Estimated by a model fitted to DFT

1. Fm-3m Pb(110) on P6/mmm NbB2(11-20): ML-r²SCAN+rVV10 interfacial work of separation 1.65 J m-2